Rough figures, taken from calculations and perturbed at random.

Method: approximate r2SCAN+rVV10; property: work of separation; structure: a film of hexagonal CrSi₂(101̄0) on TiO₂(110) (P4₂/mnm); value: 1.80 J m⁻².
For a system consisting of an In₀.₃₇₅Ga₀.₆₂₅As₀.₃₇₅P₀.₆₂₅/AlGaAs (93.75% Al) heterostructure, coherently strained to (001)-oriented GaAs, the approximate HSE06+SOC valence band offset Ev(In₀.₃₇₅Ga₀.₆₂₅As₀.₃₇₅P₀.₆₂₅) − Ev(Al₀.₉₃₇₅Ga₀.₀₆₂₅As) is 0.15 eV.
The approximate DFT-HSE06 prediction for the complex binding energy (Fermi level at the host's own trapped hole's level, positive means attraction) of In_Ga-N_O in monoclinic Ga₂O₃ (remark: In_Ga–N_O(+5) can rearrange into a lower defect; the host may rearrange around In_Ga–N_O(+5); In_Ga–N_O(+5) may not be converged) is about -1.61 eV.
Result for crystalline NbN on top of amorphous HfO₂, interfacial oxygen 7 nm⁻² (remark: a learned potential made the glass), approximate DFT-r2SCAN level, unrelaxed work of adhesion: about 4.2 J m⁻².
With approximate DFT-HSE06, the (+1/0) charge transition level above the VBM for V_Ge-V_Si in zinc blende Si₀.₅Ge₀.₅ (F4̄3m, #216, ordered alloy structure) (remark: v_Ge–v_Si(0) can rearrange into a lower defect; v_Ge–v_Si can rearrange into a lower defect) is about 0.56 eV.
If approximate DFT-r2SCAN is used for vanadium migration by the interstitial mechanism in HfO2 (Pca21, polar orthorhombic, charge +5), the resulting upper bound on the 3D migration barrier is 2.66 eV.
The approximate DFT-HSE06 number for the complex binding energy (Fermi level at the conduction band minimum, positive means attraction) of Al_Zn-Al_Zn in zinc blende TeZn is 0.5 eV.
The approximate r2SCAN+rVV10 with HSE06 band edges p-type barrier height for cubic YAg(111) on a rhombohedral Bi₂Te₃(0001) substrate (remark: this method failed a lab check: a barrier's change between two metals on one substrate) is about 0.8 eV.
The approximate r2SCAN+rVV10 number for the work of separation of a film of hexagonal PtSb(101̄0) on trigonal Ti₂O(011̄1) is about 1.99 J m⁻².
As for the 2D heterostructure HfSSe/WSe₂, the conduction band offset Ec(HfSSe) − Ec(WSe₂) with approximate r2SCAN+rVV10 with HSE06 band edges comes out at about -1.3 eV.
With exchange and correlation described by approximate DFT-HSE06, the metastable (0/−1) charge transition level above the VBM for N on O's site next to a vacancy of O in β-Ga2O3 (C2/m) is 3.10 eV.
Result for Li_Al-Li_Al in wurtzite AlN (P6₃mc, #186) (remark: Li_Al–Li_Al can rearrange into a lower defect), approximate DFT-HSE06 level, (−1/−2) charge transition level above the VBM: 1.62 eV.
For the E_mig for 3D diffusion of Br migration by the interstitial mechanism in Cu2O (Pn-3m, cuprite, charge +1) (remark: The lowest form's or the saddle's largest moves, in the smaller cell and then in HSE06, add up to over 0.8 Å, so HSE06's value is less sure; At the lowest form the closed shell isn't the lowest electronic state; In r2SCAN, at the lowest form, the triplet lies only +0.01 eV from the closed shell before it relaxes, and no path was calculated in it), approximate DFT-r2SCAN yields about 0.29 eV.
For MoNi on top of amorphous SiO₂ (remark: a learned potential made the glass), the unrelaxed work of adhesion expected from approximate DFT-r2SCAN is 1.1 J m⁻².
The approximate DFT-r2SCAN value of the segregation energy at the most favorable site for the Ta host with Hg solute at T = 450 K is about -0.5 eV.
The approximate DFT-HSE06 result for the complex binding energy (Fermi level in the middle of the gap, positive means attraction) of C_Ga-Ge_Ga in wurtzite GaN is -0.25 eV.
